Surrogate-model predictions for materials that may not exist (not first-principles results):

ML-r²SCAN run on Pt3Sn7 (space group Cmm2), neutral Sn vacancy, Sn-rich finished: energy of formation = 0.47 eV
ML-r²SCAN run on orthorhombic Cd3Sc (space group Cmcm) finished: plasma frequency ωp = 4.48 eV
ML-r²SCAN run on triclinic Hf4Si6Pb5O25 (space group P-1) finished: hole effective mass = 4.4 m_e
ML-r²SCAN run on CsPa3O2N4 (space group P-3m1) finished: CBM effective mass = 3.5 m_e
ML-r²SCAN run on Pd (space group Fm-3m), dilute In solute finished: enthalpy of solution from the pure element = -2.00 eV
ML-r2SCAN+rVV10 with HSE06 band edges run on NbSe2(0001) [P63/mmc] on top of YNbO4(22-1) [C2/c] (remark: this method failed a lab check) finished: n-SBH = 2.89 eV
ML-r2SCAN with HSE06 band edges run on monoclinic InCuSeS (space group Cc), iron replacing copper (Fe_Cu) (remark: further charges may be stable) finished: donor level (+/0) above Ev = 0.94 eV
ML-r²SCAN run on Sc3CrAg2S7 (space group C2/c) finished: bulk modulus = 72 GPa